Estimated by a model fitted to DFT

Crystal & Space group & System & Theory & Remark & Result \\
\hline
monoclinic HfO2 & P21/c & Be on Hf's site next to Lu on Hf's site & ML-predicted HSE06 & - & energy gain upon Be_Hf(+1) + Lu_Hf(-1) → Be_Hf–Lu_Hf(0) 1.1 eV \\
alpha-quartz SiO2 & - & Hf substituting for Si adjacent to the Na-on-Si substitution & ML-predicted HSE06 & - & binding energy (positive if they attract) (Hf_Si(0) + Na_Si(-1) → Hf_Si–Na_Si(-1)) 1.41 eV \\
α-Al2O3 & - & complex of a missing O atom and a Li interstitial & surrogate HSE06 & - & fixed-charge binding energy for v_O(0) + Li_i(-1) → v_O–Li_i(-1) 2.55 eV \\
4H-SiC & P63mc & N on C's site next to interstitial Mn & estimated HSE06 & - & binding energy (positive if they attract) (N_C(+1) + Mn_i(0) → N_C–Mn_i(+1)) 0.31 eV \\
alpha-SnO & P4/nmm & Al on Sn's site next to K on Sn's site & ML-predicted HSE06 & - & complex binding energy with E_F at the conduction band's bottom -0.01 eV \\
zinc-blende GaAs & F-43m & single I atom replacing As and N substituting for As side by side & estimated HSE06 & shallow levels aren't counted & +2/0 charge-state transition energy above the VBM 1.16 eV \\
Hf0.5Zr0.5O2 in hafnia's polar orthorhombic form, with Hf and Zr in alternate (001) planes & - & single As atom replacing Hf with the Na_Hf substitutional defect as its nearest neighbour & ML-predicted HSE06 & shallow levels aren't counted & -4/-6 level, VBM-referenced 5.23 eV \\
rhombohedral LaAlO3 & - & one Sc atom in place of a host Al atom with the Y-on-La substitution as its nearest neighbour & surrogate HSE06 & - & neutral complex dissociation energy 0.07 eV \\
C & Fd-3m & nearest-neighbor pair of a Te_C substitution and As at a C site & ML-estimated HSE06 & shallow levels aren't counted & transition level above valence band (0/-1) 4.6 eV \\
ZnSe & F-43m & diffusing Mo interstitials, q = 0, zinc-blende & estimated HSE06 & - & migration barrier 0.95 eV \\
monoclinic ZrO2 & - & Ga occupying one O site directly beside Ag on the Zr sublattice & ML-predicted HSE06 & shallow levels aren't counted & energy of the -4/-5 transition below the conduction band bottom 0.38 eV \\
wurtzite GaN & - & first-neighbour pair formed by In on the Ga sublattice and an extra Cu atom between lattice sites & ML-HSE06 & - & Fermi-level-dependent binding energy at mid-gap 0.1 eV \\